ML estimates for real and hypothetical materials (not simulated directly).

- LaScO3–CaSnO3 heterointerface on NdGaO3(001): an ML model of a dielectric-dependent hybrid + spin-orbit coupling (remark: this method failed a lab check) electron barrier from the first layer into the second -1.89 eV